Calculated results with some random noise added

Crystal; System; Theory; Binding energy with pair and constituents neutral [eV]
polar orthorhombic HfO2; one Ti atom in place of a host Hf atom immediately neighbouring a vacancy left by a missing O atom; approximate HSE06; 0.83